Output of a DFT surrogate:

monoclinic Ru₃Ni₆Zn (113) (space group P2₁/m) / ML-r2SCAN meta-GGA / H adsorption energy (r2SCAN) -0.8 eV